These calculated values have been blurred a little, so none is exact.

The value we adopt for the approximate HSE06 metastable transition level ε(+2/+1) measured down from the CBM of a F substitutional on O neighboring a F substitutional on O (F(O)–F(O)) in α-aluminium oxide (R-3c, #167) is about 0.86 eV.
Our approximate HSE06 estimate of the metastable transition level ε(+8/+7) measured down from the CBM for C on O's site next to a vacancy of O in HfO2 (Pca21) (remark: the host may rearrange around C_O–v_O(+8); C_O–v_O(+8) may not be converged) is about 4.32 eV.
The table lists the approximate HSE06 metastable transition level ε(+2/+1) measured down from the CBM for a S substitutional on O neighboring a Si vacancy defect (S(O)–Vac(Si)) in α-quartz silicon dioxide as about 3.1 eV.
Entry for an Al substitutional on Zn neighboring a Se vacancy defect (Al(Zn)–Vac(Se)) in ZnSe (zinc(II) selenide): approximate HSE06 metastable transition level ε(+3/+2) measured down from the CBM = about 1.7 eV.
Approximate HSE06 | a Sn substitutional on Hf neighboring the Cu interstitial (Sn(Hf)–Cu(i)) in monoclinic hafnium dioxide | metastable transition level ε(+1/0) measured down from the CBM | 1.52 eV
